Estimated by a model fitted to DFT

1. monoclinic HfO2 (P21/c), interstitial N atom in the first coordination shell of the K_Hf substitutional defect: estimated HSE06 (remark: shallow levels aren't counted) -2/-4 thermodynamic level (from VBM) 3.52 eV